# Machine-learning estimates for real and hypothetical materials (not simulated directly)

Q: What does ML-DFT-r2SCAN give for LaMnN2 (C2)?
A: The largest local moment is 3.0 Bohr magnetons.

Task: estimate the ML-DFT-r2SCAN result for ZnCo3Cu6NiRh (No. 160).
Answer: largest local moment 2.0 Bohr magnetons

Task: estimate the ML-OFR2 result for Dy2ZnCu (No. 148) (remark: 4f moments left out).
Answer: largest local moment 0.08 Bohr magnetons

Q: What does ML-DFT-r2SCAN give for CuHfO3 (No. 2)?
A: The largest local moment is 0.6 Bohr magnetons.